Surrogate-model predictions

## Fm-3m CoSi2(110) on I4/mmm TiAl3(001)
ML-predicted r2SCAN+rVV10 results
interface separation energy: 3.77 J m⁻²

## bcc K(110) on rhombohedral RbLuO2(0001)
ML-predicted r2SCAN+rVV10 results
remark: this method failed a lab check: work of separation
interface separation energy: 0.11 J m⁻²

## Cmcm FeAl6(001) on I4/m Hf5Te4(110)
ML-predicted r2SCAN+rVV10 results
interface separation energy: 1.27 J m⁻²

## cubic Ba2MgWO6(100) on orthorhombic SrBi2Ta2O9(100)
ML-predicted r2SCAN+rVV10 results
interface separation energy: 1.62 J m⁻²

## fcc Co(111) on cubic Ni3Ge(111)
ML-predicted r2SCAN+rVV10 results
interface separation energy: 4.41 J m⁻²

## Cmcm YGe3(001) on P63/mmc NiSb(10-10)
ML-predicted r2SCAN+rVV10 results
interface separation energy: 1.23 J m⁻²

## hexagonal TiSe(10-10) on cubic Mo3Ga(100)
ML-predicted r2SCAN+rVV10 results
interface separation energy: 2.62 J m⁻²

## Fd-3m HfMo2(111) on Fd-3m Si(110)
ML-predicted r2SCAN+rVV10 results
remark: this method failed a lab check: work of separation
interface separation energy: 4.32 J m⁻²

## tetragonal TiSb2(112) on orthorhombic BaGeO3(001)
ML-predicted r2SCAN+rVV10 results
remark: this method failed a lab check: work of separation
interface separation energy: 1.34 J m⁻²

## Fm-3m LuS(100) on Fm-3m Co2FeAl(100)
ML-predicted r2SCAN+rVV10 results
interface separation energy: 2.45 J m⁻²

## orthorhombic NiSi(001) on rhombohedral BaTiF6(10-10)
ML-predicted r2SCAN+rVV10 results
remark: this method failed a lab check: work of separation
interface separation energy: 0.43 J m⁻²

## tetragonal FePt(101) on rhombohedral Ca2Pt3O8(0001)
ML-predicted r2SCAN+rVV10 results
remark: this method failed a lab check: work of separation
interface separation energy: 0.63 J m⁻²

## I4/mmm Gd2BiO2(001) on Pm-3m MgAg(110)
ML-predicted r2SCAN+rVV10 results
interface separation energy: 1.66 J m⁻²

## Zr(0001)/SrO(110) (rock salt structure)
ML-predicted r2SCAN+rVV10 results
remark: this method failed a lab check: a work of adhesion's change between two substrates
work of interfacial separation per unit area: 2.35 J m⁻²

## hexagonal NiAs(10-10) on hexagonal TaB2(10-11)
ML-predicted r2SCAN+rVV10 results
interface separation energy: 1.69 J m⁻²

## oP10-CrB4(100) on hexagonal NbAu2(10-10)
ML-predicted r2SCAN+rVV10 results
interface separation energy: 5.72 J m⁻²

## cubic TiN(100) on tetragonal FePd(001)
ML-predicted r2SCAN+rVV10 results
interface separation energy: 3.76 J m⁻²

## cubic SnF3(111) on hexagonal MoTe2(0001)
ML-predicted r2SCAN+rVV10 results
interface separation energy: 0.17 J m⁻²

## cubic LaNi2(111) on tetragonal CoGa3(111)
ML-predicted r2SCAN+rVV10 results
interface separation energy: 2.85 J m⁻²

## tetragonal NbAs(001) on tetragonal Fe2B(101)
ML-predicted r2SCAN+rVV10 results
interface separation energy: 4.67 J m⁻²

## tetragonal Ti5Te4(110) on orthorhombic PdSi(011)
ML-predicted r2SCAN+rVV10 results
interface separation energy: 1.13 J m⁻²

## hexagonal WB2(0001) on hexagonal Na3Sb(0001)
ML-predicted r2SCAN+rVV10 results
remark: this method failed a lab check: work of separation
interface separation energy: 1.42 J m⁻²

## tetragonal TaAs(101) on hexagonal Ru(0001)
ML-predicted r2SCAN+rVV10 results
interface separation energy: 3.99 J m⁻²

## bcc Cs(100) on cubic ScAuSn(100)
ML-predicted r2SCAN+rVV10 results
remark: this method failed a lab check: work of separation
interface separation energy: 0.99 J m⁻²